# Properties predicted by machine learning for real and hypothetical materials (not first-principles results)

With ML-DFT (PBEsol), we obtain for ordered Sr1.5Ca1.5Zn2 (No. 38) a resistivity at 300 K of 52 μΩ cm.
With ML-r2SCAN and r2SCAN+rVV10, we obtain for the barium uranium antimonide Ba3USb4 (No. 143) an electronic permittivity of 13.7.
Calculations on a Ta (110) (Im-3m) contact on BN (110) (F-43m) with ML-r2SCAN+rVV10 with HSE06 band edges (remark: this method failed a lab check) yield an electron barrier of 3.06 eV.
Calculations on the junction between Ca0.5Sr0.5SnO3 and KTaO3 on a (001) Sr0.5Pb0.5Hf0.25Sn0.75O3 substrate with an ML model of a dielectric-dependent hybrid with spin–orbit coupling (remark: this method failed a lab check) yield an electron barrier from the first layer into the second of -0.17 eV.
Calculations on amorphous Ti54Au28Fe18 with ML-r2SCAN meta-GGA (remark: a learned potential made the glass; the modulus is about 15% above a fully relaxed glass's) yield a Young's modulus of 89 GPa.
Calculations on Si0.51Al0.26W0.23O2.1 glass with ML-r2SCAN+rVV10 (remark: a learned potential made the glass) yield a Young's modulus of 55 GPa.
With ML-r2SCAN meta-GGA, we obtain for Ca3O8P2(10-11) surface (No. 148) an ionization potential of 5.57 eV.
Calculations on a (102)-oriented surface of titanium palladium platinum germanide Ti2PdPtGe2 (No. 6) with ML-r2SCAN meta-GGA yield a surface energy of 1.88 J/m².
Calculations on the rhodium phosphide RhP3 (No. 139) with ML-HSE06 hybrid DFT yield an estimated band gap of 0.00 eV.
With ML-r2SCAN meta-GGA, we obtain for HgNa2O4Si (No. 7) a mean electron mass of 0.49 electron masses.
Calculations on silicon hafnium boron oxynitride glass (Hf/(Si+Hf+B) = 0.42, B/(Si+Hf+B) = 0.1, N/(N+O) = 0.6) with ML-r2SCAN+rVV10 (remark: a learned potential made the glass) yield a formation energy of -2.03 eV/atom.
Calculations on amorphous Sb21As10Si13Se36S20 with ML-HSE06 hybrid DFT (remark: a learned potential made the glass) yield an estimated gap without tail states of 2.33 eV.
With ML-r2SCAN meta-GGA, we obtain for As3O9Os (No. 9) a mean electron mass of 10.2 electron masses.
With ML-r2SCAN+rVV10, we obtain for Y4SbTeSe2 (P2/m) a bulk modulus of 74 GPa.
Calculations on amorphous Sn42In31Mg27 oxide with ML-r2SCAN+rVV10 (remark: a learned potential made the glass) yield a density of 6.03 g/cm³.
Calculations on the CsAu (110) (Pm-3m)/LaRhO3 (001) (Pnma) interface with ML-r2SCAN+rVV10 with HSE06 band edges yield a valence offset (film less substrate) of 0.23 eV.
With ML-r2SCAN+U, we obtain for Co2O30S3Y14(0001) surface (No. 160) an ionization potential of 5.31 eV.
Calculations on Ti0.53Co0.36Nb0.11 glass with ML-r2SCAN meta-GGA (remark: a learned potential made the glass) yield a density of 6.49 g/cm³.
Calculations on Ba5Mg2O15Te2U (No. 2) with ML-r2SCAN meta-GGA yield a mean electron mass of 6.2 electron masses.
With ML-r2SCAN+rVV10, we obtain for Ta0.53Hf0.33Al0.14O2.19 glass (remark: a learned potential made the glass) a Young's modulus of 112 GPa.
With ML-r2SCAN meta-GGA, we obtain for V2Zn6Pt intermetallic (No. 12) a shear modulus of 55 GPa.
Calculations on ordered Al2Se0.75S2.25(110) surface (No. 76) (from the bulk band edges) with ML-HSE06 hybrid DFT yield an ionization potential of 6.68 eV.
Calculations on ZrGa7Fe39Ni24 intermetallic (No. 44) with ML-r2SCAN meta-GGA yield a plasma frequency of 3.75 eV.
Calculations on Rh2Sn on Ge(110) with ML-r2SCAN meta-GGA yield an interface energy of 0.04 J/m².
Calculations on a dilute Ta solute in Si (Im-3m) with ML-r2SCAN meta-GGA yield a heat of solution from its element of 1.06 eV.
Calculations on ScFe2Al intermetallic (No. 164) with ML-HSE06 hybrid DFT yield an estimated band gap of 0.00 eV.
With ML-r2SCAN meta-GGA, we obtain for the zinc aluminum tin nitride ZnAl2SnN4 (No. 121) a static permittivity of 9.5.
Calculations on LaYBRh3C (R-3m) with ML-r2SCAN meta-GGA yield a shear modulus of 48.4 GPa.
Calculations on tellurium aluminum strontium oxynitride glass (Al/(Te+Al+Sr) = 0.08, Sr/(Te+Al+Sr) = 0.06, N/(N+O) = 0.06) with ML-r2SCAN meta-GGA (remark: a learned potential made the glass) yield a static dielectric constant of 19.9.
With ML-RPBE, we obtain for a (010)-oriented surface of lithium nickel copper germanide LiNi18CuGe41 (No. 1) an adsorption energy of OH by RPBE of -0.24 eV.
Calculations on ZrAg on InAlP2(001) with ML-r2SCAN meta-GGA yield an interface energy of -0.93 J/m².
Calculations on YZn2Au4In intermetallic (No. 166) with ML-r2SCAN meta-GGA yield an energy of formation of -0.43 eV per atom.